ML-r²SCAN gives Sc6Pt5 in Immm a sunlight absorbed by an opaque piece of 39.8 %.